Compound	Space group	Method	Static k value
Ba2VO4	P21/c	ML-r2SCAN+U and HSE06	17.8
ErWO4	P-1	ML-r2SCAN+U and HSE06	17.3
Cd3In4Te9	P41	ML-r2SCAN and r2SCAN+rVV10	12.0
Mn2Ti3O8	Pmn21	ML-r2SCANh	36.3
Be2GeO4	Pc	ML-r2SCANh	6.37
calcium manganese pyrophosphate	P-1	ML-r2SCAN+U and HSE06	9.1
CoCrMoO4	Imma	ML-r2SCAN+U	11.3
niobium difluoride	Cmce	ML-PBEsol+U	6.39